# A fitted model's guesses for real and hypothetical materials (not first-principles results)

| Compound | Symmetry | Method | Formation energy [eV/atom] |
|---|---|---|---|
| SrNb2O6 | C2/m | ML-r2SCAN+U | -3.15 |